# Neural-network predictions (not first-principles results)

[ML-DFT-r2SCAN] Cd2TaTi8 in C2/m: plasma frequency = 1.66 eV
[ML-DFT-r2SCAN] AgIn2IrSr in P4/mmm: plasma frequency = 3.06 eV
[ML-DFT-r2SCAN] Ir3PdPt4 in I4/mmm: plasma frequency = 6.00 eV
[ML-DFT-r2SCAN] Au4Zn2Zr3 in Amm2: plasma frequency = 3.36 eV
[ML-DFT-r2SCAN] Zr2IrCu in P21/m: plasma frequency = 3.13 eV
[ML-DFT-r2SCAN] AgPd2Sc2 in R-3c: plasma frequency = 3.93 eV
[ML-DFT-r2SCAN] Cu4PdTi5 in P4/mmm: plasma frequency = 3.91 eV
[ML-DFT-r2SCAN] B6Nb2Ti3 in Cmmm: plasma frequency = 3.93 eV
[ML-DFT-r2SCAN] YMgAg8P2 in C2/m: plasma frequency = 4.04 eV
[ML-DFT-r2SCAN] Li2ThGe2 in I4/mmm: plasma frequency = 2.89 eV
[ML-DFT-r2SCAN] CoTi3Y in I4mm: plasma frequency = 2.76 eV
[ML-DFT-r2SCAN] GaPd2Pt6 in P-1: plasma frequency = 3.63 eV
[ML-DFT-r2SCAN] Ag2Ga4Zn5 in C2/m: plasma frequency = 6.30 eV
[ML-DFT-r2SCAN] Al6Ga3Sr2Zn5 in P-3m1: plasma frequency = 4.80 eV
[ML-r2SCAN+U] CaH6NbSrTi in F-43m: plasma frequency = 2.39 eV
[ML-DFT-r2SCAN] Ba2Se in P-3m1: plasma energy in r2SCAN = 1.62 eV